Surrogate-model predictions

monoclinic HfO2 (P21/c), single Cu atom replacing Hf directly beside F substituting for O; ML-predicted HSE06; fixed-charge binding energy (q = -1): 1.13 eV
4H-SiC, single Ge atom replacing C directly beside interstitial C; ML-estimated HSE06; binding energy for Ge_C(0) + C_i(+2) → Ge_C–C_i(+2): 0.95 eV